Every entry in this file is a machine-learned estimate of what the listed functional would return, not a calculated or measured result. Some random noise has been added.

This section concerns the Al(001)/rock salt-type LiF(001) junction incorporating 12.7 atoms of Cl per square nanometre (remark: this method failed a lab check: a work of adhesion's change between two substrates), whose interfacial work of separation (both surfaces relaxed, impurity retained by the one that binds it more strongly) in ML-estimated r2SCAN+rVV10 is 0.1 J/m².
Question: For TaN-ended ε-TaN-type TaN(11-21) coated with Tl(0001), with an amount of Mg equivalent to 0.20 ML at the boundary (remark: this method has passed no lab check, and failed one on pairs that react), what is the separation energy per unit area (after relaxation, impurity kept on the side that minimizes the energy) in ML-estimated r2SCAN+rVV10? Answer: about 1.31 J/m2.
Result for CuAu(101) on CuAl2-type Ta2Si(112) with 5.7 P atoms per square nanometre where the two meet (remark: not checked against measurements), ML-estimated r2SCAN level, work of adhesion (energy per area to part the interface into relaxed surfaces, leaving the impurity where the energy is lower): about 1.13 J/m².
The predicted relaxed separation work for TiN(001) on ζ-Fe2N-type Mo2C(111) with 1.4e15 atoms/cm² of Mn where the two meet (remark: not checked against measurements), using ML-estimated r2SCAN, is 3.6 J/m2.
Density functional theory with ML-estimated r2SCAN+rVV10 puts the interfacial work of separation (both surfaces relaxed, impurity retained by the one that binds it more strongly) for the interface between Pb(001) and WO2(111) (tugarinovite structure) containing S at a dose of 1.2e15 cm^-2 (remark: this method has passed no lab check, and failed one on pairs that react) at about 1.07 J/m2.
The entry for a film of Sn(100) on Co-ended CoSi(111) (FeSi structure) with H impurities at 4.5e14 cm⁻² at the interface (remark: not checked against measurements) records the ML-estimated r2SCAN relaxed work of separation (impurity left on the energetically preferred surface) as 0.8 J/m².
The relaxed adhesion energy (work per area to split the interface, minimized over which surface keeps the impurity) obtained with ML-estimated r2SCAN+rVV10 for TiAl(101) deposited over 10.2 atoms of O per square nanometre on ZrO2-ended BaZrO3(001) (cubic perovskite structure) (remark: this method failed a lab check: a work of adhesion's change between two substrates) is about 1.3 J/m².
Applied to the interface between Ce(001) and C40-type TaSi2(10-11) containing F at 1 monolayer coverage (remark: this method has passed no lab check, and failed one on pairs that react), ML-estimated r2SCAN+rVV10 gives the relaxed work of separation (cost per unit area of detaching the film, with the impurity on the more favourable face) as about 2.02 J/m².
Next is the Ru(0001)/MgO(110) (rock salt structure) interface with N impurities at 1.0e15 cm⁻² (remark: not checked against measurements), where ML-estimated r2SCAN puts the relaxed work of adhesion at 0.79 J/m².
Applied to SnO2(110) (rutile structure) covered first with F at 9.3 atoms per nm² and then with Ag(001) (remark: not checked against measurements), ML-estimated r2SCAN gives the relaxed work of separation (cost per unit area of detaching the film, with the impurity on the more favourable face) as about 1.3 J/m².
For a film of Sr(001) on Zr-ended aluminium diboride-type ZrB2(0001) with 8.7e14 atoms/cm² of S at the interface (remark: this method has passed no lab check, and failed one on pairs that react), the work of separation at the ML-estimated r2SCAN+rVV10 level of theory is 0.9 J/m2.
The table lists the ML-estimated r2SCAN+rVV10 work of separation (relaxed, with the impurity staying on whichever surface gives the lower energy) for an interface holding 6.8 atoms of S per square nanometre between In(101) and ruthenium diboride-type RuB2(210) (remark: this method has passed no lab check, and failed one on pairs that react) as 0.7 J/m2.
Estimated relaxed work of adhesion for Ag(111)/corundum-type Al2O3(0001) with N at 1/4 monolayer coverage between film and substrate (remark: this method failed a lab check: a work of adhesion's change between two substrates) (ML-estimated r2SCAN+rVV10): 0.54 J/m2.
